ML-HSE06 gives CuCd$_2$BSe$_4$ (space group I$\bar{4}$2m, no. 121) a predicted band gap of 1.7 eV.
ML-HSE06 gives FrAgI$_2$ (space group Cmcm, no. 63) a predicted band gap of 3.3 eV.
ML-HSE06 predicts that AgScGeS$_3$ (space group Cmcm, no. 63) has a predicted band gap of 1.6 eV.
ML-HSE06 predicts that Rb$_2$SnAs$_2$Se$_6$ (space group P$\bar{3}$, no. 147) has a predicted band gap of 1.2 eV.